Estimated by a model fitted to DFT

Compound; Space group; System; Functional; Remark; Result
zircon-type HfSiO4; -; F on the O sublattice and substitutional Y on the Hf site on neighbouring sites; ML-HSE06; -; energy released by the reaction F_O(+1) + Y_Hf(0) → F_O–Y_Hf(+1) 0.38 eV
zircon-type ZrSiO4; -; Ta atom occupying a Zr site beside B in place of one Zr atom; ML-HSE06; shallow levels aren't counted; transition level below conduction band (-2/-3) 0.27 eV
Si3N4; P63/m; C(N) diffusing via V(N) in the +2 charge state, β-phase; ML-estimated HSE06; -; rate-limiting migration barrier 4.08 eV
α-Al2O3; R-3c; 1NN complex of the Cd-on-Al substitution with In substituting for Al; surrogate HSE06; shallow levels aren't counted; E(0/-1) − E_VBM 1.1 eV